Estimates, from a fitted model

# ML-estimated band gap energy [eV]; ML-estimated average atomic volume [Å³ per atom]; ML-estimated highest phonon frequency [meV]
PbAsTe3: 0.42 31 24.8
Ti0.15V0.85Cl3 (R-3): 1.87 23 52.1
CrSeClO3: 2.49 15.4 100
GeTe0.49S0.51 (Pnma): 0.88 24 34.4
As2BiLaO8: 3.86 13.5 106
CeSO (P4/nmm): 2.10 18.2 60.4
DyV2BiS8: 1.05 22 56.8
Cs2Fe2Bi2O7: 2.37 19.4 90.2